Surrogate-model predictions

According to ML-HSE, Ge on Si's site next to Ni on Si's site in 3C-SiC (F-43m) has a pairing energy (positive if bound) for Ge(Si)^{0} + Ni(Si)^{2-} -> (Ge(Si)–Ni(Si))^{2-} of -0.17 eV.

At the estimated HSE level, Fe on the In site next to an O interstitial in indium gallium zinc oxide (P2/m, #10) (ordered alloy) shows a pairing energy (positive if bound) for Fe(In)^{0} + O(i)^{0} -> (Fe(In)–O(i))^{0} of 0.32 eV.

At the surrogate HSE level, an O-site vacancy next to an interstitial Li atom in α-quartz silicon(IV) oxide (P3221, #154) shows a pairing energy (positive if bound) for V(O)^{2+} + Li(i)^{+} -> (V(O)–Li(i))^{3+} of -1.63 eV.

At the ML-estimated HSE level, Be on the Al site next to Ge on the Al site in alpha-aluminum(III) oxide (R-3c, #167) shows a pairing energy (positive if bound) for neutral pair from neutral constituents of 5.48 eV.

According to estimated HSE, Ba on the Zr site next to an interstitial Fe atom in monoclinic zirconium(IV) oxide has a pairing energy (positive if bound) for Ba(Zr)^{0} + Fe(i)^{3+} -> (Ba(Zr)–Fe(i))^{3+} of 0.35 eV.

At the ML-predicted HSE level, Hf on Ga's site next to a vacancy of N in wurtzite GaN (P63mc) shows a pairing energy (positive if bound) for neutral pair from neutral constituents of 1.17 eV.

According to surrogate HSE, Zn on the Ga site next to Zr on the Ga site in zinc-blende gallium monophosphide has a pairing energy (positive if bound) for E_F at the VBM of 0.43 eV.

At the ML-estimated HSE level, Nb on the Y site next to Zn on the Y site in cubic yttrium sesquioxide (Ia-3, #206) shows a pairing energy (positive if bound) for Nb(Y)^{2+} + Zn(Y)^{-} -> (Nb(Y)–Zn(Y))^{+} of 0.95 eV.